Machine-learning estimates, not calculations

InGaAs2 (P-4m2), Li migration by the interstitial mechanism, ordered zinc-blende, charge +1 by ML-estimated HSE06 => energy barrier for diffusion (excluding formation) 0.46 eV
AlN (P63mc), interstitially diffusing Fe [+3], wurtzite by ML-predicted r2SCAN => migration energy 2.13 eV
BeO (P63mc), migration of interstitial nitrogen, wurtzite, charge +3 by surrogate r2SCAN => migration enthalpy 2.23 eV
TiO2, +4 state of the interstitial Ni atom, rutile by estimated r2SCAN => migration barrier 1.89 eV
Si2N2O (Cmc21), Au on interstitial sites [0], orthorhombic by ML-estimated HSE06 => migration energy 0.47 eV
germanium, substitutional C on the Ge sublattice diffusing with a Ge vacancy, q = -1 by estimated HSE06 => energy barrier for diffusion (excluding formation) 2.34 eV
bulk 2H-WS2, Nb in interstitial configuration with charge +2 by ML-predicted r2SCAN => diffusion barrier 1.51 eV
ZrO2 (P21/c), Fe interstitial in charge state +1, monoclinic by estimated HSE06 => kinetic barrier to long-range diffusion 2.67 eV
InGaZnO4 (P2/m), Al atom at an interstitial site with charge +1, ordered crystalline by ML-estimated r2SCAN => rate-limiting migration barrier 1.3 eV
TiC (Fm-3m), Cl hopping via vacancies, rock-salt, on Ti's site, paired with a vacancy of Ti by ML-predicted r2SCAN => energy barrier for diffusion (excluding formation) 4.81 eV
HfSiO4, interstitial Ti with charge 0, zircon-type by surrogate r2SCAN => activation energy for migration 0.63 eV
Nb, interstitially diffusing N, bcc by estimated r2SCAN => hopping barrier for long-range diffusion 1.27 eV
CaF2, interstitial Ta in the +2 charge state, fluorite-type by surrogate r2SCAN => migration barrier 1.97 eV
hexagonal La2O3, Ta on interstitial sites in charge state +3 by ML-r2SCAN => migration energy 1.73 eV
zinc-blende AlAs, Br in interstitial configuration in the +1 charge state by estimated r2SCAN => migration enthalpy 1.29 eV
GaP (F-43m), +4 state of diffusing W interstitials, zinc-blende by ML-HSE06 => migration barrier 2.16 eV
SiC, Zn_int [0], 3C by ML-predicted HSE06 => hopping barrier for long-range diffusion 1.53 eV
GaAs (F-43m), As-site S with an adjacent As vacancy in charge state 0, zinc-blende by ML-estimated r2SCAN => long-range migration barrier 2.69 eV
InP (F-43m), mobile interstitial Bi with charge +1, zinc-blende by ML-HSE06 => migration barrier 1.03 eV
Si (Fd-3m), Fe hopping via vacancies, diamond-cubic, on Si's site, paired with a vacancy of Si, charge +2 by surrogate HSE06 => migration energy 1.58 eV
wurtzite GaN, -1 state of vacancy-mediated Nb_Ga (V_Ga partner) by estimated r2SCAN => energy barrier for diffusion (excluding formation) 2.67 eV
BN (F-43m), Cl_N bound to a nearest-neighbour N vacancy carrying total charge +3, zinc-blende by surrogate HSE06 => migration barrier 7.2 eV
Si3N4 (P63/m), interstitially diffusing Se [+1], β-phase by estimated r2SCAN => migration enthalpy 0.34 eV
bixbyite Sc2O3, interstitial Sb atoms carrying total charge +3 by ML-HSE06 => migration enthalpy 1.89 eV